Values estimated by a neural network for known or invented materials

[ML-r2SCAN] V-Ru-Rh compound VRuRh4 (Cm, no. 8) (remark: without LO-TO splitting): highest-frequency Γ mode without LO–TO splitting = 262 cm^-1
[ML-r²SCAN+rVV10] cesium iron oxide (CsFeO) (C2, no. 5) (remark: without LO-TO splitting): highest-frequency Γ mode without LO–TO splitting = 707 cm^-1
[ML-r2SCAN] BaBiO2Br (Pnma) (remark: without LO-TO splitting): highest-frequency Γ mode without LO–TO splitting = 583 cm^-1
[ML-r2SCAN] La-Au compound LaAu5 (P6/mmm, no. 191) (remark: without LO-TO splitting): highest-frequency Γ mode without LO–TO splitting = 171 cm^-1
[ML-r²SCAN+rVV10] cesium lutetium selenide (CsLuSe2) (R-3m, no. 166) (remark: without LO-TO splitting): highest-frequency Γ mode without LO–TO splitting = 185 cm^-1
[ML-r2SCAN] magnesium tin oxide (Mg2Sn3O8) (P21/m, no. 11) (remark: without LO-TO splitting): highest-frequency Γ mode without LO–TO splitting = 705 cm^-1
[ML-r2SCAN] SrTi4AlP7O28 (P2) (remark: without LO-TO splitting): highest-frequency Γ mode without LO–TO splitting = 1264 cm^-1
[ML-HSE06] Li3Ba2TaN4 (R-3m) (remark: without LO-TO splitting): highest-frequency Γ mode without LO–TO splitting = 848 cm^-1
[ML-r2SCAN] Ag(SeO3)F (P21/m, no. 11) (remark: without LO-TO splitting): highest-frequency Γ mode without LO–TO splitting = 914 cm^-1
[ML-r²SCAN+U] titanium manganese chromium oxide (TiMn3Cr2O6) (Pmmn, no. 59) (remark: without LO-TO splitting): highest-frequency Γ mode without LO–TO splitting = 614 cm^-1
[ML-r²SCAN+rVV10] Cs6In3Hg2Te3I13 (P3m1, no. 156) (remark: without LO-TO splitting): highest-frequency Γ mode without LO–TO splitting = 199 cm^-1
[ML-r2SCAN] LaSc(BO3)2 (P21/m, no. 11) (remark: without LO-TO splitting): highest-frequency Γ mode without LO–TO splitting = 1365 cm^-1
[ML-r2SCAN] Co2Te3Mo9Pd6N2 (P4132, no. 213) (remark: without LO-TO splitting): highest-frequency Γ mode without LO–TO splitting = 498 cm^-1
[ML-r²SCAN+U] Sc2Mn4FeP4O20 (P3m1) (remark: without LO-TO splitting): highest-frequency Γ mode without LO–TO splitting = 1132 cm^-1
[ML-r2SCAN] calcium cerium iridium oxide (Ca2CeIrO6) (P21/c, no. 14) (remark: without LO-TO splitting): highest-frequency Γ mode without LO–TO splitting = 683 cm^-1
[ML-r²SCAN+rVV10] Ba6In3Sb5P (P3m1, no. 156) (remark: without LO-TO splitting): highest-frequency Γ mode without LO–TO splitting = 244 cm^-1
[ML-r²SCAN+U] Li4FeCo3Sn2O13 (Cc, no. 9) (remark: without LO-TO splitting): highest-frequency Γ mode without LO–TO splitting = 693 cm^-1
[ML-r²SCAN+D4] LaLu2O3N (Pnma) (remark: without LO-TO splitting): highest-frequency Γ mode without LO–TO splitting = 663 cm^-1
[ML-r2SCAN] lithium titanium cadmium oxide (Li2Ti2Cd2O7) (C2/c, no. 15) (remark: without LO-TO splitting): highest-frequency Γ mode without LO–TO splitting = 749 cm^-1
[ML-r2SCAN] InGeTaO6 (P2221, no. 17) (remark: without LO-TO splitting): highest-frequency Γ mode without LO–TO splitting = 836 cm^-1
[ML-r2SCAN] ZnNiAgPd4 (P-1) (remark: without LO-TO splitting): highest-frequency Γ mode without LO–TO splitting = 231 cm^-1
[ML-r2SCAN] zinc hafnium titanium oxide (Zn16HfTi7O32) (C2/m, no. 12) (remark: without LO-TO splitting): highest-frequency Γ mode without LO–TO splitting = 740 cm^-1
[ML-r²SCAN+U] sodium lithium cadmium fluoride (Na2LiCdF5) (Ima2, no. 46) (remark: without LO-TO splitting): highest-frequency Γ mode without LO–TO splitting = 541 cm^-1
[ML-r²SCAN+rVV10] Ag2AlBSe4 (C2/m) (remark: without LO-TO splitting): highest-frequency Γ mode without LO–TO splitting = 605 cm^-1
[ML-r²SCAN+rVV10] Al4Cr6Si15O5 (P3m1) (remark: without LO-TO splitting): highest-frequency Γ mode without LO–TO splitting = 685 cm^-1
[ML-r²SCAN+U] protactinium cobalt germanide (PaCoGe) (F-43m, no. 216) (remark: without LO-TO splitting): highest-frequency Γ mode without LO–TO splitting = 203 cm^-1
[ML-r2SCAN] RhSb2 (rhodium diantimonide) (P21/c, no. 14) (remark: without LO-TO splitting): highest-frequency Γ mode without LO–TO splitting = 230 cm^-1
[ML-HSEsol] ordered Mg0.5Hg0.5Te (I-42d, no. 122) (remark: without LO-TO splitting): highest-frequency Γ mode without LO–TO splitting = 262 cm^-1
[ML-r²SCAN+rVV10] strontium copper zinc phosphide (Sr2CuZn2P3) (P63/mmc, no. 194) (remark: without LO-TO splitting): highest-frequency Γ mode without LO–TO splitting = 309 cm^-1
[ML-r²SCAN+U] Mn2Cr2Te2O11 (R-3) (remark: without LO-TO splitting): highest-frequency Γ mode without LO–TO splitting = 755 cm^-1
[ML-r²SCANh] SrCa7Cd8Ge16O48 (P21/m) (remark: without LO-TO splitting): highest-frequency Γ mode without LO–TO splitting = 867 cm^-1
[ML-r2SCAN] lanthanum iron telluride (LaFe2Te4) (I41/a, no. 88) (remark: without LO-TO splitting): highest-frequency Γ mode without LO–TO splitting = 217 cm^-1